BaCoSe₂O₆ [Pnma, orthorhombic]; ML-r2SCAN+U; electron band mass: 6 mₑ
V₃SICl₆ [Cm, monoclinic]; ML-r2SCAN+U+rVV10; electron band mass: 11 mₑ
Si₁₀H₁₀N₄O₆Ca [P2₁/c, monoclinic]; ML-r2SCAN+rVV10; electron band mass: 2.4 mₑ
Nb₃Pb₂KO₁₀ [P4/mmm, tetragonal]; ML-r2SCAN; electron band mass: 0.5 mₑ
SnAl₅KTe₂S₇ [I4/mcm, tetragonal]; ML-r2SCAN, without spin-orbit coupling, over all directions; electron band mass: 0.9 mₑ
C₁₇H₁₂N₂Se₄ [P1̄, triclinic]; ML-r2SCAN+rVV10; electron band mass: 4 mₑ
SrOsF6 [R-3]; ML-r2SCAN; electron band mass: 27 mₑ
MnLi₂F₆ [R3, rhombohedral]; ML-r2SCAN+U; electron band mass: 10 mₑ